Estimated by a model fitted to DFT

P21 HfZrO4(10-2) [ferroelectric hafnia (210)] on Pnma SnSe(100) / ML-estimated r²SCAN+rVV10 / work of interfacial separation 0.67 J m⁻²
bcc V(100) with a tetragonal NbTe4(111) overlayer / ML-estimated r²SCAN+rVV10 / work of interfacial separation 3.13 J m⁻²
orthorhombic Sr3Sn2O7(100) with a NaCl-type ErAs(100) overlayer / ML-estimated r²SCAN+rVV10 (remark: this method failed a lab check: work of separation) / work of interfacial separation 1.38 J m⁻²
cubic LuS(100) with a tetragonal Hf2Ge(101) overlayer / ML-estimated r²SCAN+rVV10 / work of interfacial separation 1.7 J m⁻²